Values estimated by a neural network for known or invented materials:

* BaVO6As (space group P21/c, No. 14): ML-r2SCAN meta-GGA Fröhlich α (electrons) 10.6
* CsClO4 (space group Pnma): ML-r2SCAN meta-GGA Fröhlich α (electrons) 5.5
* CdBr2 (space group R-3m): ML-r2SCAN+rVV10 and r2SCAN Fröhlich α (electrons) 1.66
* MoW3Ta3LaS14 (space group P63/m, No. 176): ML-r2SCAN+rVV10 and r2SCAN Fröhlich α (electrons) 0.271
* Rb2CsAt3 (space group P-3m1, No. 164): ML-r2SCAN+rVV10 and r2SCAN Fröhlich α (electrons) 2.53
* TiGe2O6 (space group C2/c, No. 15): ML-r2SCAN meta-GGA Fröhlich α (electrons) 4.4
* AlSrSiN3 (space group P21, No. 4): ML-r2SCAN meta-GGA Fröhlich α (electrons) 1.77
* PtK2O2 (space group Immm, No. 71): ML-r2SCAN meta-GGA Fröhlich α (electrons) 3.9
* Bi2CaSe4 (space group Fd-3m): ML-r2SCAN+rVV10 and r2SCAN Fröhlich α (electrons) 1.03
* CaGa3PSe6S2 (space group P1): ML-r2SCAN meta-GGA Fröhlich α (electrons) 1.74
* Li2P2S6 (space group P21/m, No. 11): ML-r2SCAN meta-GGA Fröhlich α (electrons) 1.92
* Ta3Li4SbO12 (space group P-3m1, No. 164): ML-r2SCAN meta-GGA Fröhlich α (electrons) 2.52
* MnLuLa2O6 (space group Pmc21, No. 26): ML-r2SCAN+U Fröhlich α (electrons) 4.2
* Bi3Sb4Te24As9 (space group I-42d, No. 122): ML-r2SCAN+rVV10 and r2SCAN Fröhlich α (electrons) 0.40
* ZrHf2Ca3O9 (space group P-3m1, No. 164): ML-r2SCAN meta-GGA Fröhlich α (electrons) 2.78
* Ag2Ga2Se3S (space group C2): ML-r2SCAN meta-GGA Fröhlich α (electrons) 0.310
* Ca6K2P3O12F5 (space group P-1, No. 2): ML-r2SCAN meta-GGA Fröhlich α (electrons) 3.60
* Co2CrCaSrTeO12 (space group R-3m, No. 166): ML-r2SCAN+U Fröhlich α (electrons) 5.8
* AlSc7O12 (space group I212121, No. 24): ML-r2SCAN meta-GGA Fröhlich α (electrons) 2.68
* ZnBa2O3 (space group C2/c, No. 15): ML-r2SCAN meta-GGA Fröhlich α (electrons) 2.21
* BiMg2Sr9Te10O5 (space group P-1, No. 2): ML-r2SCAN meta-GGA Fröhlich α (electrons) 1.94
* Cd2Na3SbO6 (space group Fddd, No. 70): ML-r2SCAN meta-GGA Fröhlich α (electrons) 1.56
* RuP3O9 (space group P-1): ML-r2SCAN meta-GGA Fröhlich α (electrons) 4.8
* zinc fluoborate (Zn(BF4)2) (space group C2/c, No. 15): ML-r2SCAN+rVV10 and r2SCAN Fröhlich α (electrons) 4.1
* ordered Sn0.75Ge0.25Se (space group Pm, No. 6): ML-r2SCAN+rVV10 and r2SCAN Fröhlich α (electrons) 0.41
* MgCaBaTeO6 (space group F-43m, No. 216): ML-r2SCAN meta-GGA Fröhlich α (electrons) 2.40
* BiLuBa2O6 (space group R-3, No. 148): ML-r2SCAN meta-GGA Fröhlich α (electrons) 2.04
* TaTlOCl4 (space group C2, No. 5): ML-r2SCAN+rVV10 and r2SCAN Fröhlich α (electrons) 4.5
* ordered Sr0.8Ca0.2F2 (space group I4/m, No. 87): ML-r2SCAN meta-GGA Fröhlich α (electrons) 3.64
* Ti5LiNaBa2O15 (space group Fmmm, No. 69): ML-r2SCAN meta-GGA Fröhlich α (electrons) 3.41
* lutetium monosilicate (Lu2SiO5) (space group Pnma, No. 62): ML-r2SCAN meta-GGA Fröhlich α (electrons) 1.89
* InOBr (space group Pmmn): ML-r2SCAN+rVV10 and r2SCAN Fröhlich α (electrons) 1.37